Surrogate-model predictions for materials that may not exist (not calculations)

Calculations on the v<sub>O</sub><sup>0</sup> defect in Y<sub>3</sub>Ga<sub>4</sub>O<sub>12</sub> (yttrium gallium oxide) in R-3m (O-rich limit) with ML-r²SCAN yield a defect formation energy of -0.60 eV.
With ML-r²SCAN with hybrid band edges, we obtain for a WS<sub>2</sub> monolayer channel with an amorphous Al<sub>0.9</sub>Y<sub>0.1</sub>O<sub>1.5</sub> dielectric (remark: a learned potential made the glass; this method failed a lab check) an electron barrier of 1.96 eV.
With ML-r²SCAN, we obtain for K<sub>2</sub>Sr[La<sub>6</sub>O<sub>7</sub>(OH)<sub>6</sub>]<sub>2</sub>·4H<sub>2</sub>O in P-1 a mean electron mass of 1.30 m_e.
With ML-r²SCAN, we obtain for BaCuZnGa<sub>2</sub> intermetallic in I-4m2 a shear modulus of 23.0 GPa.
Calculations on amorphous MgO–Al<sub>2</sub>O<sub>3</sub>–SiO<sub>2</sub> (67.8 mol% MgO, 14.9 mol% Al<sub>2</sub>O<sub>3</sub>, 17.2 mol% SiO<sub>2</sub>) with ML-r²SCAN (remark: a learned potential made the glass) yield a predicted gap with tail states of 3.80 eV.
Calculations on an InGaAs<sub>2</sub> channel with an amorphous Sc<sub>0.7</sub>Mg<sub>0.3</sub>O<sub>1.35</sub> dielectric with ML-r²SCAN with hybrid band edges (remark: a learned potential made the glass; this method failed a lab check) yield an electron barrier of 2.82 eV.
Calculations on the (100) face of cadmium thioaluminate (CdAl<sub>2</sub>S<sub>4</sub>) in I-4 with ML-r²SCAN yield an ionization energy of 6.67 eV.
With ML-r²SCAN, we obtain for a dilute Cl solute in W in Pm-3n a heat of solution from its element of 3.09 eV.